Estimates for ideal, clean interfaces

At the ML-predicted r²SCAN+rVV10 level, hexagonal MoC (10$\bar{1}$0) on rhombohedral B$_{13}$C$_2$ (0001) shows a work of separation of 4.61 J/m².
According to ML-predicted r²SCAN+rVV10, γ′-Cu$_3$Al (001) on trigonal La$_2$O$_2$Se (01$\bar{1}$1) (remark: this method failed a lab check: work of separation) has a work of separation of 0.93 J/m².
According to ML-predicted r²SCAN+rVV10, cubic SrHg (110) on rock-salt NiO (100) (remark: this method failed a lab check: work of separation) has a work of separation of 0.85 J/m².
At the ML-predicted r²SCAN+rVV10 level, cubic HfN (100) on antiperovskite Na$_3$OCl (110) (remark: this method failed a lab check: work of separation) shows a work of separation of 0.75 J/m².